At the ML-r2SCAN meta-GGA level, Cu24Ga7Se in Imm2 shows an elastic shear modulus of 48.7 GPa. According to ML-r2SCAN+rVV10 with HSE06 band edges, I41md NbP(001) on F-43m BeTe(110) (remark: this method failed a lab check) has a ΦBn of 1.46 eV.